Approximate values: calculated results with some random noise added.

Estimated electron barrier from the first layer into the second for In0.0625Ga0.9375As0.75Sb0.25/GaAs, pseudomorphic on GaAs(001) (approximate HSE06+SOC): 0.04 eV.
Evaluating the electron barrier from the first layer into the second for LaGaO3/KNb0.5Ta0.5O3, pseudomorphic on K0.5Ag0.5NbO3(001) (remark: this method failed a lab check: barrier for electrons) with approximate dielectric-dependent hybrid+SOC gives -2.24 eV.
[approximate HSE06+SOC] The electron barrier from the first layer into the second for Zn0.9375Cd0.0625S0.1875Se0.8125/Zn0.4375Cd0.1875Mg0.375S0.625Se0.375, pseudomorphic on GaAs(001) is about 0.0 eV.
For the electron barrier from the first layer into the second of In0.1875Al0.8125As0.125P0.875/AlP0.6875Sb0.3125 on GaAs(001), approximate HSE06+SOC yields 0.21 eV.
With exchange and correlation described by approximate HSE06+SOC, the electron barrier from the first layer into the second for Ga0.0625In0.9375As/GaAs0.0625P0.125Sb0.8125, pseudomorphic on InP(001) is about 1.07 eV.
According to approximate HSE06+SOC, the electron barrier from the first layer into the second for Zn0.4375Cd0.5Mg0.0625S0.125Te0.875/Hg0.25Cd0.625Mg0.125Se0.625Te0.375, pseudomorphic on GaSb(110) equals -0.77 eV.
Approximate dielectric-dependent hybrid+SOC | BiScO3/Sr0.5Pb0.5Hf0.5Ti0.5O3 on Sr0.5Pb0.5Hf0.5Ti0.5O3(001) (remark: this method failed a lab check: barrier for electrons) | electron barrier from the first layer into the second | -0.3 eV
Our approximate HSE06+SOC estimate of the electron barrier from the first layer into the second for Cd0.5Zn0.5S/Zn0.625Hg0.375S, pseudomorphic on ZnSe(001) is -0.40 eV.
Checked the approximate HSE06+SOC electron barrier from the first layer into the second for Al0.125In0.875P/Al0.5In0.5As, pseudomorphic on InP(001) and got about -0.1 eV.
In the case of β-Ga0.75Al1.25O3/β-Ga1.75Al0.25O3, pseudomorphic on β-Al1.25Ga0.75O3(001), the electron barrier from the first layer into the second from approximate dielectric-dependent hybrid+SOC is about -1.1 eV.
The electron barrier from the first layer into the second for MgS/MgS0.6875Se0.3125 on GaAs(110), according to approximate HSE06+SOC, is -0.06 eV.
Q: What is the approximate HSE06+SOC electron barrier from the first layer into the second for In0.375Al0.625As0.125P0.875/AlAs on Al0.125Ga0.875As(001)? A: 0.2 eV.
System: In0.9375Ga0.0625As0.3125P0.6875/In0.8125Al0.1875P on InP(001); functional: approximate HSE06+SOC; electron barrier from the first layer into the second: 0.43 eV.
The approximate HSE06+SOC prediction for the electron barrier from the first layer into the second of Hg0.25Zn0.75S0.8125Te0.1875/Zn0.625Mg0.375S0.4375Se0.5625, pseudomorphic on GaAs(001) is about 0.83 eV.
Note on AlP0.3125As0.6875/Al0.625Ga0.375As0.4375P0.5625, pseudomorphic on AlAs0.6875P0.3125(001): electron barrier from the first layer into the second with approximate HSE06+SOC is 0.21 eV.
The predicted electron barrier from the first layer into the second for ZnSe0.6875Te0.3125/Ge0.875Sn0.125 on AlAs0.8125Sb0.1875(110) (remark: this method failed a lab check: barrier for electrons), using approximate HSE06+SOC, is -0.3 eV.
The approximate dielectric-dependent hybrid+SOC prediction for the electron barrier from the first layer into the second of La0.5Y0.5Al0.5In0.5O3/SrHfO3, pseudomorphic on NdScO3(001) (remark: this method failed a lab check: barrier for electrons) is 0.01 eV.
